* YCuSeO (P3m1): ML-r2SCAN shifted to the HSE06 gap n∞ 2.57